BaCaAg2As2 (P-3m1); ML-r²SCAN+rVV10; spacing of the two lowest CBs 0.2 eV
ZrCr2O8 (C2/c); ML-r2SCAN meta-GGA; spacing of the two lowest CBs 0.0 eV
Al2SnO(InO3)2 (R32, rhombohedral); ML-r2SCAN meta-GGA; spacing of the two lowest CBs 1.9 eV
SnH32C27Br2O13 (P1, triclinic); ML-r²SCAN+rVV10; spacing of the two lowest CBs 0.3 eV
Al4Sb3As (P-43m); ML-r²SCAN+rVV10; spacing of the two lowest CBs 0.1 eV
Ba5As3Br8 (C2, monoclinic); ML-r²SCAN+rVV10; spacing of the two lowest CBs 0.5 eV
Rb2Ag2HfTe4 (C222, orthorhombic); ML-r²SCAN+rVV10; spacing of the two lowest CBs 0.5 eV
Rb2SnTeCSe2S2 (P-1, triclinic); ML-r²SCAN+rVV10; spacing of the two lowest CBs 0.3 eV
Li2Pd(CrO4)2 (P-1, triclinic); ML-r2SCAN meta-GGA; spacing of the two lowest CBs 0.2 eV
ordered Sr1.5Ca1.5WO6 (P-1, triclinic); ML-r2SCAN meta-GGA; spacing of the two lowest CBs 0.1 eV
CsCaAuSe2 (Cmme, orthorhombic); ML-r²SCAN+rVV10; spacing of the two lowest CBs 0.1 eV
RbYHgS3 (Cmcm); ML-r²SCAN+rVV10; spacing of the two lowest CBs 0.7 eV
Sr5Li4Se5O4 (C2/c, monoclinic); ML-r2SCAN meta-GGA; spacing of the two lowest CBs 0.3 eV
Ca4Ta2O9 (P63/m, hexagonal); ML-r2SCAN meta-GGA; spacing of the two lowest CBs 0.0 eV
Na2BaZn(PO4)2 (P-1, triclinic); ML-r2SCAN meta-GGA; spacing of the two lowest CBs 1.4 eV
GdTlH2I4 (P-6m2); ML-r²SCAN+rVV10; spacing of the two lowest CBs 0.0 eV
C20H13Br2P (P-1, triclinic); ML-r²SCAN+rVV10; spacing of the two lowest CBs 0.0 eV
CaMnBeAs2 (P3m1, trigonal); ML-r2SCAN meta-GGA; spacing of the two lowest CBs 0.8 eV
ordered K0.5Rb0.5BBr4 (R-3, rhombohedral); ML-r²SCAN+rVV10; spacing of the two lowest CBs 0.1 eV
SrS3O9 (P21, monoclinic); ML-r2SCAN meta-GGA; spacing of the two lowest CBs 0.0 eV
Sn13Br12S2 (P21212, orthorhombic); ML-r²SCAN+rVV10; spacing of the two lowest CBs 0.1 eV
La2TiO2C6 (P-1, triclinic); ML-r2SCAN meta-GGA; spacing of the two lowest CBs 0.4 eV
Sn12H14ClNO2S (P-1); ML-r²SCAN+rVV10; spacing of the two lowest CBs 0.2 eV
Ca(NH2)2 (I41/amd); ML-r2SCAN meta-GGA; spacing of the two lowest CBs 1.8 eV